Learned estimates of DFT results:

ML-DFT-r2SCAN run on amorphous SiO₂–HfO₂ dielectric stack incorporating a layer of B–Sc–O with cation fractions of 50% B and 50% Sc (remark: a learned potential made the glass; this method failed a lab check; the HfO2 is largely crystalline) finished: shift in threshold voltage = -0.173 V
ML-DFT-r2SCAN run on amorphous SiO₂–HfO₂ dielectric stack incorporating a layer of Nd–Al–O with cation fractions of 75% Nd and 25% Al (remark: a learned potential made the glass; this method failed a lab check; the HfO2 is largely crystalline) finished: shift in threshold voltage = -0.455 V
ML-DFT-r2SCAN run on amorphous SiO₂–HfO₂ dielectric stack incorporating a layer of Tb–Ti–O with cation fractions of 50% Tb and 50% Ti (remark: a learned potential made the glass; this method failed a lab check; the HfO2 is largely crystalline) finished: shift in threshold voltage = -0.205 V
ML-DFT-r2SCAN run on amorphous SiO₂–HfO₂ dielectric stack incorporating a layer of Lu–V–O with cation fractions of 50% Lu and 50% V (remark: a learned potential made the glass; this method failed a lab check; the HfO2 is largely crystalline) finished: shift in threshold voltage = -0.120 V
ML-DFT-r2SCAN run on amorphous SiO₂–HfO₂ dielectric stack incorporating a layer of Ge–Sm–O with cation fractions of 75% Ge and 25% Sm (remark: a learned potential made the glass; this method failed a lab check; the HfO2 is largely crystalline) finished: shift in threshold voltage = -0.169 V
ML-DFT-r2SCAN run on amorphous SiO2/HfO2 with an oxide layer of 75% V and 25% Ra (remark: a learned potential made the glass; this method failed a lab check; the HfO2 is largely crystalline) finished: shift in threshold voltage = -0.601 V
ML-DFT-r2SCAN run on amorphous SiO₂–HfO₂ dielectric stack incorporating a layer of Ba–V–O with cation fractions of 50% Ba and 50% V (remark: a learned potential made the glass; this method failed a lab check; the HfO2 is largely crystalline) finished: shift in threshold voltage = -0.775 V
ML-DFT-r2SCAN run on amorphous SiO₂–HfO₂ dielectric stack incorporating a layer of Tb–Nb–O with cation fractions of 75% Tb and 25% Nb (remark: a learned potential made the glass; this method failed a lab check; the HfO2 is largely crystalline) finished: shift in threshold voltage = -0.285 V
ML-DFT-r2SCAN run on amorphous SiO2/HfO2 with an oxide layer of 75% Cs and 25% Ta (remark: a learned potential made the glass; this method failed a lab check; the HfO2 is largely crystalline) finished: shift in threshold voltage = -1.679 V
ML-DFT-r2SCAN run on amorphous SiO₂–HfO₂ dielectric stack incorporating a layer of Al–U–O with cation fractions of 75% Al and 25% U (remark: a learned potential made the glass; this method failed a lab check; the HfO2 is largely crystalline) finished: shift in threshold voltage = 0.090 V
ML-DFT-r2SCAN run on amorphous SiO₂–HfO₂ dielectric stack incorporating a layer of Ta–La–O with cation fractions of 75% Ta and 25% La (remark: a learned potential made the glass; this method failed a lab check; the HfO2 is largely crystalline) finished: shift in threshold voltage = -0.264 V
ML-DFT-r2SCAN run on amorphous SiO₂–HfO₂ dielectric stack incorporating a layer of Li–Y–O with cation fractions of 75% Li and 25% Y (remark: a learned potential made the glass; this method failed a lab check; the HfO2 is largely crystalline) finished: shift in threshold voltage = -0.757 V